{"compound": "Hf2Fe4Ir10PdRh3", "space_group": "P4/mmm, #123", "method": "ML-DFT-r2SCAN", "figure of merit ρλ along the optimal transport axis [×10⁻¹⁶ Ω m²]": 10.7}
{"compound": "Sr2AlPtO6", "space_group": "P2_1/c, #14", "method": "ML-DFT-r2SCAN", "figure of merit ρλ along the optimal transport axis [×10⁻¹⁶ Ω m²]": 26.9}
{"compound": "UCr2Fe4N2", "space_group": "Fmmm, #69", "method": "ML-DFT-r2SCAN", "figure of merit ρλ along the optimal transport axis [×10⁻¹⁶ Ω m²]": 18.2}
{"compound": "La2Rh2Ag15", "space_group": "R-3m, #166", "method": "ML-DFT-r2SCAN", "figure of merit ρλ along the optimal transport axis [×10⁻¹⁶ Ω m²]": 16.8}
{"compound": "Na2PtSi", "space_group": "I4/mmm", "method": "ML-r²SCAN+rVV10", "figure of merit ρλ along the optimal transport axis [×10⁻¹⁶ Ω m²]": 13.6}
{"compound": "TaNi9Sn2", "space_group": "P4/mmm, #123", "method": "ML-DFT-r2SCAN", "figure of merit ρλ along the optimal transport axis [×10⁻¹⁶ Ω m²]": 26.4}
{"compound": "Sc5Zr4Zn", "space_group": "P4/mmm, #123", "method": "ML-DFT-r2SCAN", "figure of merit ρλ along the optimal transport axis [×10⁻¹⁶ Ω m²]": 13.4}
{"compound": "V11W", "space_group": "Immm, #71", "method": "ML-DFT-r2SCAN", "figure of merit ρλ along the optimal transport axis [×10⁻¹⁶ Ω m²]": 5.25}
{"compound": "Y3Ag9Pd2", "space_group": "Immm, #71", "method": "ML-DFT-r2SCAN", "figure of merit ρλ along the optimal transport axis [×10⁻¹⁶ Ω m²]": 13.7}
{"compound": "Nb2AuC", "space_group": "R3m, #160", "method": "ML-DFT-r2SCAN", "figure of merit ρλ along the optimal transport axis [×10⁻¹⁶ Ω m²]": 9.4}
{"compound": "TiNb3C3", "space_group": "R3m, #160", "method": "ML-DFT-r2SCAN", "figure of merit ρλ along the optimal transport axis [×10⁻¹⁶ Ω m²]": 18.7}
{"compound": "YAl3Cu2Si3Pd2", "space_group": "I4mm, #107", "method": "ML-DFT-r2SCAN", "figure of merit ρλ along the optimal transport axis [×10⁻¹⁶ Ω m²]": 15.5}
{"compound": "MnRh2Hg", "space_group": "P2_1/m, #11", "method": "ML-DFT-r2SCAN", "figure of merit ρλ along the optimal transport axis [×10⁻¹⁶ Ω m²]": 11.8}
{"compound": "ordered Ba0.5Sr0.5NiIn", "space_group": "P-3m1, #164", "method": "ML-DFT-r2SCAN", "figure of merit ρλ along the optimal transport axis [×10⁻¹⁶ Ω m²]": 13.2}
{"compound": "Hf2Sb", "space_group": "P-62m, #189", "method": "ML-DFT-r2SCAN", "figure of merit ρλ along the optimal transport axis [×10⁻¹⁶ Ω m²]": 17.9}
{"compound": "La6ZnIn", "space_group": "I4/mmm", "method": "ML-DFT-r2SCAN", "figure of merit ρλ along the optimal transport axis [×10⁻¹⁶ Ω m²]": 20.7}
{"compound": "Hf2ZrNi9", "space_group": "P4/mmm, #123", "method": "ML-DFT-r2SCAN", "figure of merit ρλ along the optimal transport axis [×10⁻¹⁶ Ω m²]": 40.9}
{"compound": "Nb5B3", "space_group": "I4/mcm", "method": "ML-DFT-r2SCAN", "figure of merit ρλ along the optimal transport axis [×10⁻¹⁶ Ω m²]": 12.5}
{"compound": "Ir2CoGe", "space_group": "P6_3/mmc, #194", "method": "ML-DFT-r2SCAN", "figure of merit ρλ along the optimal transport axis [×10⁻¹⁶ Ω m²]": 9.4}
{"compound": "RbEu2F8", "space_group": "C2/m, #12", "method": "ML-DFT-r2SCAN", "figure of merit ρλ along the optimal transport axis [×10⁻¹⁶ Ω m²]": 74}
{"compound": "Ir2MgCSn", "space_group": "P4/mmm, #123", "method": "ML-DFT-r2SCAN", "figure of merit ρλ along the optimal transport axis [×10⁻¹⁶ Ω m²]": 18.0}
{"compound": "YPdInSr2", "space_group": "I4mm", "method": "ML-DFT-r2SCAN", "figure of merit ρλ along the optimal transport axis [×10⁻¹⁶ Ω m²]": 17.9}
{"compound": "Co3TiS5", "space_group": "I-4, #82", "method": "ML-r²SCAN+rVV10", "figure of merit ρλ along the optimal transport axis [×10⁻¹⁶ Ω m²]": 140}
{"compound": "Ga12Ni15Ru2Rh3F6", "space_group": "Fmmm", "method": "ML-DFT-r2SCAN", "figure of merit ρλ along the optimal transport axis [×10⁻¹⁶ Ω m²]": 19.1}
{"compound": "La3Ga4Br", "space_group": "I4/mcm, #140", "method": "ML-DFT-r2SCAN", "figure of merit ρλ along the optimal transport axis [×10⁻¹⁶ Ω m²]": 31.7}
{"compound": "NbRuIrZn", "space_group": "I-4m2, #119", "method": "ML-DFT-r2SCAN", "figure of merit ρλ along the optimal transport axis [×10⁻¹⁶ Ω m²]": 10.1}
{"compound": "ZrHf12In3", "space_group": "Pmmm, #47", "method": "ML-DFT-r2SCAN", "figure of merit ρλ along the optimal transport axis [×10⁻¹⁶ Ω m²]": 16.6}
{"compound": "TaV5Fe4", "space_group": "P-6", "method": "ML-DFT-r2SCAN", "figure of merit ρλ along the optimal transport axis [×10⁻¹⁶ Ω m²]": 10.4}
{"compound": "Ba6PdP", "space_group": "C2/m, #12", "method": "ML-r²SCAN+rVV10", "figure of merit ρλ along the optimal transport axis [×10⁻¹⁶ Ω m²]": 49.4}
{"compound": "LaPtIn5", "space_group": "P4/mmm", "method": "ML-DFT-r2SCAN", "figure of merit ρλ along the optimal transport axis [×10⁻¹⁶ Ω m²]": 13.4}
{"compound": "Si2CoGe", "space_group": "P4/mmm", "method": "ML-DFT-r2SCAN", "figure of merit ρλ along the optimal transport axis [×10⁻¹⁶ Ω m²]": 11.3}
{"compound": "CePdGa", "space_group": "P-62m", "method": "ML-DFT-r2SCAN", "figure of merit ρλ along the optimal transport axis [×10⁻¹⁶ Ω m²]": 16.6}